Estimates for ideal, clean interfaces

[ML-predicted r2SCAN+rVV10] rhombohedral MoS₂ (0001)/cubic CdS (111)A stack: W_sep = 0.3 J/m2
[ML-predicted r2SCAN+rVV10] I-4 Zr3Te(100) on Pm-3m ThTe(110): W_sep = 2 J/m2
[ML-predicted r2SCAN+rVV10] P63/mmc Hf(0001) on Fm-3m SrCl2(110) (remark: this method failed a lab check: work of separation): W_sep = 0.8 J/m2
[ML-predicted r2SCAN+rVV10] Fm-3m ThP(100) on I-42d ZnSnAs2(100) (remark: this method failed a lab check: work of separation): W_sep = 1.4 J/m2